Values estimated by a neural network:

ML-r²SCAN run on Ca2NiSi2 (C2/m) finished: shear modulus = 40 GPa
ML-r2SCAN+rVV10 run on a-Cu49S27Te12Se12 (remark: a learned potential made the glass) finished: formation energy = -0.1 eV/atom